Learned estimates of DFT results (not simulated directly):

We ran ML-DFT (r2SCAN) on Ba5Ca3Tl6Pt12Au2 (space group P4/mmm) and found that its luminous transmittance of a 10 nm thick film is 32.7 %.

When MgAl2Se2S2 (space group R-3m) (at 300 K) is calculated with ML-r2SCAN+rVV10, the phononic thermal diffusivity is 9.6 mm²/s.

We ran ML-r2SCAN+U on Ba2ZnUO6 (space group I4/mmm) and found that its theoretical density is 7.47 g/cm³.

When Sr2Mo2O5 (space group Cmmm) is calculated with ML-DFT (r2SCAN), the ε2^inter(2 eV) is 4.11.